Machine-learning estimates, not calculations

Q: What does ML-estimated r2SCAN+rVV10 give for P6/mmm YGa2(10-11) on Pm-3m ZrIr3(110)?
A: The work of separation is 4.4 J/m².